Estimated by a model fitted to DFT

crystal  theory  remark  interfacial work of separation [J/m²]
I4/mcm Zr2Si (001)/Fm-3m CaO (100) junction  ML-r2SCAN+rVV10  this method failed a lab check: work of separation  1.36
Os (0001)/In2O3 (01−12) (corundum structure)  ML-r2SCAN+rVV10  this method failed a lab check: a work of adhesion's change between two substrates  2.05